InAlAs (In fraction 0.1875)–Al₀.₃₁₂₅Ga₀.₆₈₇₅As₀.₅Sb₀.₅ heterointerface (substrate: GaAs(001)) | ML-HSE06 + SOC (remark: this method failed a lab check) | electron barrier from the first layer into the second: 0.18 eV
GaAsP (P fraction 0.375)–Si₀.₈₇₅Ge₀.₀₆₂₅Sn₀.₀₆₂₅ heterointerface (substrate: Ge(110)) | ML-HSE06 + SOC (remark: this method failed a lab check) | electron barrier from the first layer into the second: -0.43 eV
Hg0.5Cd0.5S/GaAs0.0625Sb0.9375 on InP(001) | ML-HSE06 + SOC (remark: this method failed a lab check) | electron barrier from the first layer into the second: 1.12 eV
Si₀.₂₁₈₇₅Ge₀.₆₅₆₂₅Sn₀.₁₂₅–Si₀.₄₀₆₂₅Ge₀.₅₃₁₂₅Sn₀.₀₆₂₅ heterointerface (substrate: Ge(001)) | ML-HSE06 + SOC (remark: this method failed a lab check) | electron barrier from the first layer into the second: -0.17 eV
AlGaAs (Al fraction 0.4375)–SiSn (Sn fraction 0.125) heterointerface (substrate: Si(001)) | ML-HSE06 + SOC (remark: this method failed a lab check) | electron barrier from the first layer into the second: -0.45 eV
AlN–InGaN (In fraction 0.1875) heterointerface (substrate: Al₀.₁₈₇₅Ga₀.₈₁₂₅N(0001)) | ML-HSE06 + SOC (remark: this method failed a lab check) | electron barrier from the first layer into the second: -1.58 eV
GaSb–MgSeTe (Te fraction 0.0625) heterointerface (substrate: In₀.₅₅Ga₀.₄₅As(001)) | ML-HSE06 + SOC (remark: this method failed a lab check) | electron barrier from the first layer into the second: 0.07 eV
InGaAs (In fraction 0.25)–CdMgS (Cd fraction 0.25) heterointerface (substrate: Ge₀.₉Sn₀.₁(110)) | ML-HSE06 + SOC (remark: this method failed a lab check) | electron barrier from the first layer into the second: 0.50 eV
Zn0.1875Mg0.8125S/GaAs0.875P0.125 on ZnS(001) | ML-HSE06 + SOC (remark: this method failed a lab check) | electron barrier from the first layer into the second: -0.17 eV
GaAs–Al₀.₃₇₅Ga₀.₆₂₅As₀.₇₅P₀.₂₅ heterointerface (substrate: GaP(110)) | ML-HSE06 + SOC (remark: this method failed a lab check) | electron barrier from the first layer into the second: -0.09 eV
In0.5Al0.5As0.625P0.375/InAs on AlSb(001) | ML-HSE06 + SOC (remark: this method failed a lab check) | electron barrier from the first layer into the second: -0.73 eV
In0.6875Al0.3125As/In0.5625Al0.4375As0.75Sb0.25 on InP(001) | ML-HSE06 + SOC (remark: this method failed a lab check) | electron barrier from the first layer into the second: 0.24 eV
InAs₀.₁₈₇₅P₀.₆₈₇₅Sb₀.₁₂₅–InAsP (P fraction 0.8125) heterointerface (substrate: GaAs(001)) | ML-HSE06 + SOC (remark: this method failed a lab check) | electron barrier from the first layer into the second: 0.08 eV
In₀.₂₅Al₀.₆₈₇₅Ga₀.₀₆₂₅N–AlN heterointerface (substrate: AlN(101̄0)) | ML-HSE06 + SOC (remark: this method failed a lab check) | electron barrier from the first layer into the second: 1.37 eV
GaSb–In₀.₆₈₇₅Ga₀.₃₁₂₅As₀.₇₅Sb₀.₂₅ heterointerface (substrate: InP(001)) | ML-HSE06 + SOC (remark: this method failed a lab check) | electron barrier from the first layer into the second: -0.89 eV
In0.5Al0.5As0.8125Sb0.1875/Hg0.3125Mg0.6875S0.5Se0.5 on InP(001) | ML-HSE06 + SOC (remark: this method failed a lab check) | electron barrier from the first layer into the second: -0.31 eV
InAs0.625P0.375/AlSb on InP(110) | ML-HSE06 + SOC (remark: this method failed a lab check) | electron barrier from the first layer into the second: 0.68 eV
InAlP (In fraction 0.25)–In₀.₄₃₇₅Al₀.₁₈₇₅Ga₀.₃₇₅As heterointerface (substrate: GaAs(001)) | ML-HSE06 + SOC (remark: this method failed a lab check) | electron barrier from the first layer into the second: -0.09 eV
In₀.₃₁₂₅Ga₀.₆₈₇₅As₀.₃₁₂₅Sb₀.₆₈₇₅–In₀.₄₃₇₅Al₀.₅Ga₀.₀₆₂₅As₀.₁₈₇₅Sb₀.₈₁₂₅ heterointerface (substrate: GaSb(001)) | ML-HSE06 + SOC (remark: this method failed a lab check) | electron barrier from the first layer into the second: 0.60 eV
ZnS0.375Te0.625/AlAs0.8125Sb0.1875 on InP(001) | ML-HSE06 + SOC (remark: this method failed a lab check) | electron barrier from the first layer into the second: -0.10 eV
In₀.₈₇₅Ga₀.₁₂₅As₀.₆₂₅P₀.₃₇₅–InGaAs (In fraction 0.625) heterointerface (substrate: InP(001)) | ML-HSE06 + SOC (remark: this method failed a lab check) | electron barrier from the first layer into the second: -0.10 eV
AlAs₀.₀₆₂₅P₀.₃₇₅Sb₀.₅₆₂₅–HgCdS (Hg fraction 0.25) heterointerface (substrate: InP(001)) | ML-HSE06 + SOC (remark: this method failed a lab check) | electron barrier from the first layer into the second: -1.02 eV
GaAsP (P fraction 0.375)–Zn₀.₄₃₇₅Mg₀.₅₆₂₅S₀.₉₃₇₅Te₀.₀₆₂₅ heterointerface (substrate: GaAs(110)) | ML-HSE06 + SOC (remark: this method failed a lab check) | electron barrier from the first layer into the second: 0.15 eV
In0.0625Al0.0625Ga0.875Sb/In0.1875Ga0.8125As0.0625Sb0.9375 on GaSb(001) | ML-HSE06 + SOC (remark: this method failed a lab check) | electron barrier from the first layer into the second: -0.16 eV